Within ML-r2SCAN, Ni3Sb8P2O26 (P-31m, No. 162) is found to have a static dielectric constant of 10.9.

Within ML-r²SCAN+rVV10 and HSE06, C10H6N2S3 (P21, No. 4) is found to have a static dielectric constant of 4.34.

Mn2Cr5SbO12 (P-3m1) was studied in ML-r2SCAN, where its static dielectric constant equals 11.7.

MgCaBaSb2 (Cmc21, No. 36) was studied in ML-r²SCAN and r²SCAN+rVV10, where its static dielectric constant equals 16.3.

BiCaSiS4 (P4/nnc, No. 126) was studied in ML-r2SCAN, where its static dielectric constant equals 15.6.

Al2Si2TeO9 (P21/c, No. 14) was studied in ML-r2SCAN, where its static dielectric constant equals 8.4.

Within ML-r²SCAN+U, with HSE06's ε∞, TaNiLaCuO6 (Pc, No. 7) is found to have a static dielectric constant of 22.1.

MnLa2BaS5 (I4/mcm, No. 140) was studied in ML-r²SCAN and r²SCAN+rVV10, where its static dielectric constant equals 20.0.

Within ML-r2SCAN, Ce9KAsN14 (R3m, No. 160) is found to have a static dielectric constant of 37.0.

calcium nitride fluoride (Ca2NF) (R-3m, No. 166) was studied in ML-r²SCAN and r²SCAN+rVV10, where its static dielectric constant equals 15.2.

Within ML-HSE06, AlInTb2O6 (P21/c, No. 14) is found to have a static dielectric constant of 18.2.

Mg4Se3Te (P4/mmm, No. 123) was studied in ML-r²SCAN and r²SCAN+rVV10, where its static dielectric constant equals 20.2.

Cu2Pu2Lu2O7 (P-1, No. 2) was studied in ML-r2SCAN, where its static dielectric constant equals 17.5.

rubidium hexabromotitanate(IV) (Rb2TiBr6) (C2/c, No. 15) was studied in ML-r2SCAN, where its static dielectric constant equals 9.2.

Within ML-r²SCAN and r²SCAN+rVV10, lanthanum pentaphosphide (LaP5) (P21/m, No. 11) is found to have a static dielectric constant of 15.2.

Within ML-r2SCAN, Sr7Gd14W4O40 (P4) is found to have a static dielectric constant of 21.6.

Within ML-r2SCAN, Fe2Sr2Te2O11 (P21/m, No. 11) is found to have a static dielectric constant of 13.0.

Within ML-r2SCAN, MoNd2Ba3O9 (C2/c, No. 15) is found to have a static dielectric constant of 41.4.

Within ML-r²SCAN and r²SCAN+rVV10, OsRa3O7 (P4/mbm, No. 127) is found to have a static dielectric constant of 28.1.

Mg6Hf5Sr4Se20 (C2, No. 5) was studied in ML-r²SCAN and r²SCAN+rVV10, where its static dielectric constant equals 20.0.

copper gallium disulfide (CuGaS2) (I-42d, No. 122) was studied in ML-HSEsol, where its static dielectric constant equals 8.8.

Within ML-r²SCAN and r²SCAN+rVV10, CsAlI4O12 (P-1, No. 2) is found to have a static dielectric constant of 9.4.

Ca12SiGe3F8 (C2) was studied in ML-r2SCAN, where its static dielectric constant equals 20.0.

Within ML-r²SCAN and r²SCAN+rVV10, HfO(C2O4) (C2/c) is found to have a static dielectric constant of 8.4.